At the ML-r2SCAN+rVV10 level, P63/mmc Dy(10-10) on I-42d AgGaS2(101) shows a dipole-induced potential shift at the interface of -1.13 eV.